compound & space group & case & theory & remark & transition level above valence band (+1/0) [eV] \\
\hline
orthorhombic Sr3In2P4 & Pnnm, no. 58 & interstitial In (In(i)) & ML-r2SCAN+rVV10 with HSE06 band edges & further charges may be stable & 1.30 \\